{"formula": "Sr8P5Cl", "sg": "I-4", "case": "at 300 K", "xc": "ML-r2SCAN+rVV10", "isochoric heat capacity [MJ/(m³ K)]": 1.39}
{"formula": "LiSi2N3", "sg": "#36", "case": "at a temperature of 300 K", "xc": "ML-r²SCAN", "isochoric heat capacity [MJ/(m³ K)]": 2.46}